Predictions of a model fitted to DFT for materials that may not exist:

[ML-r2SCAN] monoclinic ordered Sr3.5Ca0.5Hf3PdRh12 in P2_1/m: interband ε2 (0.5 eV) = 82
[ML-r2SCAN] monoclinic Tb2Ge2O7 in C2/c: distance to the next conduction band = 1.3 eV
[ML-r²SCAN+rVV10 and r²SCAN] Sr2MgSbAs in Cmc21: highest polar longitudinal frequency = 281 cm-1
[ML-r²SCAN with HSE06 band edges] monoclinic BNbO4 in C2/m, V_Nb (remark: further charges may be stable): transition level below conduction band (0/-1) = 2.7 eV